According to ML-DFT (r2SCAN), CaIn2SnGe (Cmcm) has a universal anisotropic index of 1.1.
At the ML-r2SCAN+rVV10 and r2SCAN level, BeZnTeSe (R3m) shows a stabilisation energy of the hole polaron of 19 meV.